Surrogate-model predictions

- hexagonal Ta2GaC (0001)/cubic Na2S (111) interface: ML-r2SCAN+rVV10 (remark: this method failed a lab check: work of separation) separation work 0.95 J m⁻²
- fcc Pb (110)/orthorhombic Pd2B (101) interface: ML-r2SCAN+rVV10 separation work 2 J m⁻²
- tetragonal InBi (102)/hexagonal BaAg5 (11-21) interface: ML-r2SCAN+rVV10 separation work 1.35 J m⁻²
- R-3m NaLuS2(10-14) on P42/mnm ZnF2(100): ML-r2SCAN+rVV10 separation work 0.77 J m⁻²
- L12 VIr3 (110)/cubic Nb3Sn (110) interface: ML-r2SCAN+rVV10 separation work 5.93 J m⁻²
- Pnma IrSi(011) on Pnma YAlO3(001): ML-r2SCAN+rVV10 (remark: this method failed a lab check: work of separation) separation work 1.98 J m⁻²
- Ag (001) bonded to WB (112): ML-r2SCAN+rVV10 (remark: this method has passed no lab check, and failed one on pairs that react) ideal work of separation (W_sep) 2.3 J m⁻²
- tetragonal CuAl2 (211)/tetragonal MnF2 (100) interface: ML-r2SCAN+rVV10 (remark: this method failed a lab check: work of separation) separation work 1.01 J m⁻²
- cubic Laves phase HfMo2 (100)/hexagonal TiSe (10-10) interface: ML-r2SCAN+rVV10 separation work 2.64 J m⁻²
- α-Ti3SiC2 (0001)/orthorhombic CaH2 (001) interface: ML-r2SCAN+rVV10 (remark: this method failed a lab check: work of separation) separation work 1.7 J m⁻²
- cubic TaC (100)/trigonal Ta2C (10-10) interface: ML-r2SCAN+rVV10 separation work 4.86 J m⁻²
- cubic ZrRh3 (111)/L21 Co2FeAl (100) interface: ML-r2SCAN+rVV10 separation work 4.23 J m⁻²
- tetragonal Mo3B2 (100)/rutile RuO2 (100) interface: ML-r2SCAN+rVV10 separation work 4.09 J m⁻²
- trigonal Ti2O (0001)/orthorhombic W2C (010) interface: ML-r2SCAN+rVV10 separation work 5.6 J m⁻²
- P-3m1 SrMg2As2(10-11) on I41/amd ThCl4(101): ML-r2SCAN+rVV10 separation work 0.29 J m⁻²
- hexagonal CaIn2P2 (10-10)/tetragonal Pb2ZrTiO6 (110) [perovskite (100)] interface: ML-r2SCAN+rVV10 separation work 0.64 J m⁻²